Estimates from a network trained on simulations.

formula & space group & method & remark & result \\
\hline
MoW/amorphous Al2O3 gate stack & - & ML-DFT-r2SCAN & a learned potential made the glass & work of adhesion Wad for rigid separation 2.34 J/m² \\
In2TeCl & Pmmn & ML-DFT-HSE06 & - & predicted band gap Eg 0.00 eV \\